amorphous P0.5Zn0.5O1.5N0.17 on Si | ML-r²SCAN with hybrid band edges (remark: a learned potential made the glass; this method failed a lab check) | conduction band offset (P0.5Zn0.5O1.5N0.17 relative to Si): 1.86 eV